Machine-learning estimates for possibly hypothetical materials:

compound  symmetry  functional  result
Ba6Au3In  P2_1/m, monoclinic  ML-DFT (r2SCAN)  total density of states (TDOS) at E_F 0.78 per eV per atom
RuSeS  Pmn2_1, orthorhombic  ML-DFT (r2SCAN)  linear pressure coefficient of E_g 2 meV/GPa
Hg3TeI7  P3m1, trigonal  ML-r2SCAN+U+rVV10 shifted to the HSE06 gap  589 nm absorption coefficient due to k-conserving transitions 3.3 per μm
Ta2NbN2  Fm-3m, cubic  ML-DFT (r2SCAN)  theoretical density 13.3 g/cm3
AgZrZn  Imma, orthorhombic  ML-DFT (r2SCAN)  (ρλ)_max (worst transport axis) 18.6 ×10⁻¹⁶ Ω m²
TaS2(0001) [P6_3/mmc]/ScF3(100) [Pm-3m] interface  -  ML-r2SCAN+rVV10  interfacial dipole energy -0.20 eV
LaBiSbI3  P3, trigonal  ML-r2SCAN+rVV10  mean phonon frequency 82 cm-1
Mn6Be2Pd3Pt9  Cc, monoclinic  ML-DFT (r2SCAN)  second-order elastic constant C12 148 GPa